Surrogate-model predictions.

- monoclinic MnYBO₅ (C2/c, #15): ML-r2SCAN+U and HSE06 static dielectric constant 18.1
- tetragonal Cs₄TlBr₅ (cesium thallium bromide) (I4, #79): ML-r2SCAN and r2SCAN+rVV10 static dielectric constant 7.1
- trigonal W₄BiCoLa₂O₁₈ (P3̄1c, #163): ML-r2SCAN static dielectric constant 20.9
- BaMg6Si2As2 (R-3m): ML-r2SCAN static dielectric constant 18.8
- triclinic ZnHgMg₂Si₃As₆Se (P1, #1): ML-r2SCANh static dielectric constant 11.8
- monoclinic PN₂O₃F₃ (P2/m, #10): ML-r2SCAN and r2SCAN+rVV10 static dielectric constant 3.62
- monoclinic tetrapotassium divanadate (K₄V₂O₇) (C2/m, #12): ML-r2SCAN static dielectric constant 8.2
- rhombohedral KSr₃TaO₆ (potassium strontium tantalum oxide) (R3̄c, #167): ML-r2SCAN static dielectric constant 15.4
- trigonal W₇S₂₆P₂ (P321, #150): ML-r2SCAN+U static dielectric constant 6.17
- Ti2NbO5 (Pmn21): ML-r2SCAN+U and HSE06 static dielectric constant 24.1
- cubic CdZn₇Se₈ (cadmium zinc selenide) (F4̄3m, #216): ML-r2SCAN+rVV10 static dielectric constant 9.6
- monoclinic CdTa₂MgLa₂Ca₂O₁₂ (P2₁/m, #11): ML-r2SCANh static dielectric constant 31.8
- trigonal BaBe₂P₂ (barium beryllium phosphide) (P3̄m1, #164): ML-r2SCAN and r2SCAN+rVV10 static dielectric constant 16.2
- LiNdGeO4 (Pbcn): ML-r2SCAN and HSE06 static dielectric constant 11.8
- Pr2GeO5 (C2/c): ML-HSE06 static dielectric constant 12.7
- tetragonal NbV₃O₁₀ (niobium vanadium oxide) (P4/n, #85): ML-r2SCAN+rVV10 static dielectric constant 47.5
- tetragonal Na₂RbAsS₄ (I4̄2m, #121): ML-r2SCAN and r2SCAN+rVV10 static dielectric constant 6.7
- Sb2ZrTiO7 (P41): ML-r2SCANh static dielectric constant 35.9
- ScCrS3 (Pnma): ML-r2SCAN and PBEsol+U static dielectric constant 21.3
- YMg3AsP2 (Cm): ML-r2SCAN static dielectric constant 18.9
- hexagonal PbSr₃Mn₄O₁₂ (lead strontium manganese oxide) (P6̄m2, #187): ML-r2SCAN+U and HSE06 static dielectric constant 35.6
- AlMoSbO6 (Cc): ML-r2SCAN+U and HSE06 static dielectric constant 17.0
- monoclinic CsLiCl₂ (cesium lithium chloride) (C2/c, #15): ML-r2SCAN static dielectric constant 6.29
- monoclinic MoGa₃O₈ (molybdenum gallium oxide) (Cm, #8): ML-r2SCAN+U, with HSE06's ε∞ static dielectric constant 16.3